Formula & Space group & Functional & Bulk elastic modulus [GPa] \\
\hline
trigonal Nb$_{15}$MgC$_{8}$ & P3m1 & ML-DFT-r2SCAN & 205 \\